Every entry in this file is a machine-learned estimate of what the listed functional would return, not a calculated or measured result. Some random noise has been added.

Question: For a defect pair in SiGe, ordered as zinc blende (the real alloy is random) with a single Au atom replacing Ge next to an interstitial H atom, what is the pairing energy (isolated neutral defects minus neutral pair, positive if bound) in surrogate HSE06? Answer: 1.7 eV.
If surrogate HSE06 is used for Mg occupying one Si site and an interstitial Zr atom on neighbouring sites in SiGe (F-43m), the resulting neutral-pair binding energy (positive when the pair is more stable than its separate neutral parts) is 2.0 eV.
In this work, the attachment energy (one extra neutral interstitial joining a neutral cluster, positive if bound) for a vacancy with three N on neighbouring lattice sites in germanium after capturing vanadium at an interstitial site at the surrogate HSE06 level is 3.39 eV.
Property: incremental interstitial binding energy; system: the Nb_i defect added to a vacancy decorated with four In on adjacent substitutional sites in germanium (remark: all defects neutral); surrogate HSE06 value: 1.72 eV.
Within the surrogate HSE06 approximation, the trapping energy (energy released when the neutral cluster binds one more neutral interstitial) for the complex formed when Al at an interstitial site joins a single SeV defect in Ge (Fd-3m) takes the value about 5.2 eV.
For reference, the surrogate HSE06 interstitial trapping energy for one Ag atom in an interstitial position added to a vacancy whose nearest neighbours include two Al in germanium (remark: all defects neutral) is about 3.2 eV.
Surrogate HSE06 neutral-interstitial binding energy for one Mo atom in an interstitial position bound to the In2V cluster in germanium: 2.1 eV.
Entry for a monovacancy with four N substituted in its first shell in silicon (remark: all defects neutral): surrogate HSE06 total cluster binding energy = 10.6 eV.
Estimated binding energy (cost of moving the two defects far apart, all species neutral) for a complex of an extra Ta atom between lattice sites and the As_Ge substitutional defect at nearest-neighbour separation in SiGe (surrogate HSE06): about 0.71 eV.
The surrogate HSE06 number for the incremental interstitial binding energy of an interstitial Ni atom bound to a single SbV defect in Ge (Fd-3m) (remark: all defects neutral) is 2.95 eV.
For a single Cl interstitial with In substituting for Ge as its nearest neighbour in germanium, the binding energy (cost of moving the two defects far apart, all species neutral) at the surrogate HSE06 level of theory is 0.8 eV.
For a system consisting of a complex of one vacancy and one B and two As on adjoining lattice sites in germanium, the surrogate HSE06 total binding energy (fully separated minus clustered, neutral charge states throughout) is about 3.29 eV.
